Q: What does ML-r2SCAN+rVV10 with HSE06 band edges give for Pt3Sn(111)/LiTaO3(10−10)?
A: The Schottky barrier height for electrons is 2.0 eV.

Q: What does ML-DD-RSH-CAM give for interstitial O in CaZrO3 (P21/c) (remark: further charges may be stable)?
A: The (1+/0) level relative to the valence band maximum is 1.9 eV.

Task: estimate the ML-r2SCAN with HSE06 band edges result for an O interstitial in Y6Mo4W2O27 (P321) (in the growth that favours it most) (remark: further charges may be stable).
Answer: defect formation enthalpy with the Fermi energy at midgap 2.4 eV

Task: estimate the ML-r2SCAN+U result for YCrWO6 (Pna21).
Answer: rigidity modulus 100 GPa

Q: What does ML-r2SCAN+rVV10 give for the Ir(111)–monolayer ZrNCl interface?
A: The work of separation without relaxation is 0.4 J m-2.

Task: estimate the ML-r2SCAN+rVV10 with HSE06 band edges result for the Al(111)–monolayer SnS2 interface (remark: this method failed a lab check).
Answer: Schottky barrier height for electrons 0.9 eV

Q: What does ML-r2SCAN+rVV10 with HSE06 band edges give for a film of cubic PbTe(100) on tetragonal Ba2CaWO6(112)?
A: The valence band offset Ev(PbTe) − Ev(Ba2CaWO6) is 3.0 eV.

Task: estimate the ML-r2SCAN+rVV10 result for a neutral Ag-site vacancy in Ag2CdGeS4 (I-4) (Ag-rich).
Answer: defect formation energy 0.9 eV

Task: estimate the ML-DFT-HSE06 result for melt-quenched amorphous 44.5Al2O3–43.8SiO2–11.7Y2O3 (mol%) (remark: a learned potential made the glass).
Answer: predicted bandgap with tail states 5.5 eV

Task: estimate the ML model of the study of adsorption in HSE06+D4 (starting from r2SCAN's structures) result for the Gd2Co2GaC(0 1 1) surface (Immm).
Answer: HSE06-D4 adsorption energy of CO -2.5 eV

Task: estimate the ML-DFT-r2SCAN result for KLiZrS3 (P21/m).
Answer: heat of formation -1.7 eV per atom

Q: What does ML-DFT-r2SCAN give for the Mg2Ga4Sn(3 0 1) surface (I4/mmm)?
A: The E_vac − EF is 4.1 eV.

Q: What does ML-GW (G₀W₀@r2SCAN) give for Na2ZnTi2O6 (Fdd2)?
A: The predicted VBM–CBM gap is 5.4 eV.

Task: estimate the ML-DFT-r2SCAN result for the PtSrAg3(1 0 0) surface (P21/m).
Answer: specific surface energy 0.8 J m-2

Task: estimate the ML-r2SCAN+rVV10 result for a bilayer of VS2Cl2 (remark: this method failed a lab check).
Answer: interfacial work of separation 0.22 J m-2

Task: estimate the ML-r2SCAN+rVV10 result for an orthorhombic HfSi2(010)/6H SiC(10-10) stack (remark: this method failed a lab check).
Answer: separation work 3.9 J m-2